Learned estimates of DFT results for materials that may not exist (not simulated directly).

We ran ML-r²SCAN+U and HSE06 on GaPbGeO6 (Pc) and found that its piezoelectric voltage constant g_33 maximized over crystal orientation is 24 mV m/N.
When Al2V7InMo2O24 (Pmn2_1) is calculated with ML-r²SCAN+U and HSE06, the piezoelectric voltage constant g_33 maximized over crystal orientation is 23 mV m/N.